Approximate values from a learned model for possibly hypothetical materials (not calculations).

ML-r2SCAN0 predicts that Sr5Li2Dy4Te9O3 [Cm] has an electronic permittivity of 5.65.
ML-DFT-r2SCAN predicts that Hg₂MnTe₃ [Cmc2₁] has an electronic permittivity by r2SCAN of 10.5.
ML-DFT-r2SCAN predicts that Cs₆Ge₃O₁₀SeTi [C222] has an electronic permittivity by r2SCAN of 3.01.
ML-DFT-r2SCAN gives MgTlAs [P21/m] an electronic permittivity by r2SCAN of 13.3.
ML-DFT-r2SCAN gives C₅H₇N₃O₄ [P-1] an electronic permittivity by r2SCAN of 2.79.
ML-DFT-r2SCAN gives MgTi2TeSeO9 [C2/m] an electronic permittivity of 4.55.
ML-DFT-r2SCAN predicts that Cs3CaH5 [Immm] has an electronic permittivity by r2SCAN of 2.94.
ML-DFT-r2SCAN gives CaBi2O4 [Fdd2] an electronic permittivity of 5.73.
ML-DFT-HSE06 predicts that Cu₃O₈P₂ [P-1] has an electronic permittivity of 3.30.
ML-r2SCANh gives B₁₄Ca₂₈N₃₄Zr [P-42₁c] an electronic permittivity of 3.97.
ML-DFT-HSE06 predicts that Ba₂BiFeO₆ [Fm-3m] has an electronic permittivity of 5.72.
ML-r2SCAN and HSE06 gives SrGd2ScGaO7 [Pmn21] an electronic permittivity of 3.89.